# Machine-learning estimates for possibly hypothetical materials (not simulated directly)

InGaO₃ (indium gallium oxide) (R3̄, No. 148), F dopant on an O site (F_O); ML-hybrid DFT (HSE06) (remark: further charges may be stable); charge-state transition level (+1/0) referenced to the VBM 3.42 eV
1:2 ordered perovskite Ba₃MgNb₂O₉, H in an interstitial position (Hᵢ); ML-hybrid DFT (HSE06) (remark: further charges may be stable); charge-state transition level (+1/0) referenced to the VBM 3.93 eV
BiAlGe6O16 (Pmmn), Si on Al's site; ML-hybrid DFT (HSE06) (remark: further charges may be stable); charge-state transition level (+1/0) referenced to the VBM 2.31 eV
Ba₂Si (barium silicide) (Pnma, No. 62), Si-site vacancy (V_Si); ML-hybrid DFT (HSE06) (remark: further charges may be stable); charge-state transition level (+1/0) referenced to the VBM 0.34 eV